Within ML-HSEsol, CaAg8Mg15Al8Te32 (space group I-4) is found to have a bandgap calculated with spin–orbit coupling (SOC) of 2.44 eV.
Within ML-HSE06 hybrid DFT, LaAl2PBr6 (space group Ccce) is found to have a bandgap calculated with spin–orbit coupling (SOC) of 3.63 eV.
strontium scandium aluminum oxide (Sr2ScAl3O8) (space group P2_1) was studied in ML-r2SCAN meta-GGA, where its bandgap calculated with spin–orbit coupling (SOC) equals 4.80 eV.
rhodium iridium gallium antimonide (RhIr2GaSb) (space group P4/nmm) was studied in ML-HSE06 hybrid DFT, where its bandgap calculated with spin–orbit coupling (SOC) equals 0.00 eV.
Within ML-HSE06 hybrid DFT, zinc aluminum oxide (ZnAl3O5) (space group P-1) is found to have a bandgap calculated with spin–orbit coupling (SOC) of 2.20 eV.
strontium manganese titanium oxide (SrMn2TiO6) (space group R3) was studied in ML-HSE06 hybrid DFT, where its bandgap calculated with spin–orbit coupling (SOC) equals 1.53 eV.
the Ca-Zn-Ga compound CaZn2Ga (space group Pnma) was studied in ML-r2SCAN meta-GGA, where its bandgap calculated with spin–orbit coupling (SOC) equals 0.00 eV.
Fr2Li3Tl5I6Br8 (space group Amm2) was studied in ML-r2SCAN+rVV10, where its bandgap calculated with spin–orbit coupling (SOC) equals 1.08 eV.
Cu5Pd (space group C2/m) was studied in ML-r2SCAN meta-GGA, where its bandgap calculated with spin–orbit coupling (SOC) equals 0.00 eV.
Within ML-HSE06 hybrid DFT, aluminum niobium oxide (AlNb3O9) (space group P-6c2) is found to have a bandgap calculated with spin–orbit coupling (SOC) of 4.75 eV.
rubidium osmium bromide (Rb3OsBr7) (space group Cm) was studied in ML-r2SCAN+rVV10, where its bandgap calculated with spin–orbit coupling (SOC) equals 0.42 eV.
Within ML-HSE06 hybrid DFT, AuGaS2 (space group P3121) is found to have a bandgap calculated with spin–orbit coupling (SOC) of 2.33 eV.